Machine-learning estimates for known or invented materials (not simulated directly):

compound, symmetry, case, method, result
Cu3Te, Pmmn, (010) surface, ML-r2SCAN meta-GGA, r²SCAN adsorption energy of H 0.01 eV
tetragonal intermetallic LiRh3, I4/mmm, (112) surface plane, an ML model of the study of adsorption in HSE06 (starting from r2SCAN's structures), H adsorption energy (HSE06) -0.90 eV